Fe2MoO6 (C2/c) by ML-r2SCANh -> static dielectric constant 15.7
CaPtO3 (P6322) by ML-DFT (r2SCAN) -> static dielectric constant 10.2